Machine-learning estimates, not calculations

formula & method & remark & work of separation [J/m²] \\
\hline
orthorhombic W$_{2}$C(010) deposited on trigonal Ti$_{6}$O(10-10) & ML-estimated r²SCAN+rVV10 & - & 6.86 \\
Pbcn FeAl3Si2(110) on C2/m TiO(001) & ML-estimated r²SCAN+rVV10 & - & 2.33 \\
orthorhombic Cu$_{2}$GeTe$_{3}$(010) deposited on orthorhombic Rh$_{2}$S$_{3}$(001) & ML-estimated r²SCAN+rVV10 & this method failed a lab check: work of separation & 1.02 \\
cubic LuRh$_{2}$(110) deposited on hexagonal LaGa$_{2}$(0001) & ML-estimated r²SCAN+rVV10 & - & 3.67 \\
rhombohedral IrF$_{3}$(0001) deposited on rhombohedral MgPdF$_{6}$(0001) & ML-estimated r²SCAN+rVV10 & - & 2.4 \\
chalcopyrite CuBS$_{2}$(101) deposited on monoclinic MgWO$_{4}$(110) & ML-estimated r²SCAN+rVV10 & - & 0.66 \\
cubic Laves phase PrPt$_{2}$(110) deposited on hexagonal Zr$_{5}$Si$_{3}$(10-10) & ML-estimated r²SCAN+rVV10 & - & 4.06 \\
hexagonal YB$_{2}$(10-10) deposited on tetragonal Ta$_{2}$Ni(110) & ML-estimated r²SCAN+rVV10 & - & 5.95 \\
ZrN(001) covered by K(110) & ML-estimated r²SCAN+rVV10 & this method has passed no lab check, and failed one on pairs that react & 0.54 \\
cubic DyH$_{2}$(111) deposited on orthorhombic Ti$_{6}$Ge$_{5}$(010) & ML-estimated r²SCAN+rVV10 & - & 1.99 \\
hexagonal NbN(10-10) deposited on cubic NbRuSb(100) & ML-estimated r²SCAN+rVV10 & this method failed a lab check: work of separation & 1.77 \\
I4/mmm Pt2Si(101) on Pbam Y4C5(100) & ML-estimated r²SCAN+rVV10 & - & 2.06 \\
hexagonal HfB$_{2}$(10-11) deposited on cubic LiBr(110) & ML-estimated r²SCAN+rVV10 & this method failed a lab check: work of separation & 0.59 \\
hcp Tl(10-11) deposited on hexagonal K$_{3}$Bi(0001) & ML-estimated r²SCAN+rVV10 & this method failed a lab check: work of separation & 0.56 \\
Fd-3m Ge(110) on Pbca PdSe2(001) & ML-estimated r²SCAN+rVV10 & - & 0.68 \\
α-Ti$_{3}$AlC$_{2}$(0001) deposited on orthorhombic YGe(001) & ML-estimated r²SCAN+rVV10 & - & 2.62 \\